Estimates, from a fitted model

# ML-estimated band gap [eV]; ML-estimated high-frequency permittivity; ML-estimated Debye θ [K]; ML-estimated dielectric constant; ML-estimated volume per atom [Å³]
GaSm2Rb2P9O28 = 6.89 2.6 426 6.7 13.67
Ga0.76In0.24Se (gallium indium selenide) = 1.78 7.5 199 11 25.3
Ca3Zn9As8 (calcium zinc arsenide) = 1.01 12 308 20 20.6
CsBeN = 2.01 4.3 250 12 20.0
SbGaS3 = 2.13 7.1 221 20 24.2
Sb2Te1.32O1.68 = 0.74 17 202 110 21.8
Ca0.99La0.01O (calcium lanthanum oxide) = 6.81 3.4 641 12 13.95
Na0.335Au0.335S2 (sodium gold sulfide) = 1.98 6.0 189 9 23.4
PtAuBr7 = 1.22 6.5 118 6.9 29.8
K2ReBr2.4Cl3.6 = 1.97 3.5 152 7.2 28.7
S8Zn6Zr = 2.61 6.1 310 13 19.89
GaAlTe2 (gallium aluminum telluride) = 1.63 9 182 12 29.7
BiTlSe2O = 0.62 15 151 90 24.0
LiAsP2S6 = 2.50 5.5 224 10 22.2
Nd0.03La0.97TiO3 (neodymium lanthanum titanium oxide) = 0.14 5.0 464 20 12.42
tetragonal Cu2ZnSn0.7Si0.3S4 (I-4) = 1.77 6.9 320 10 19.38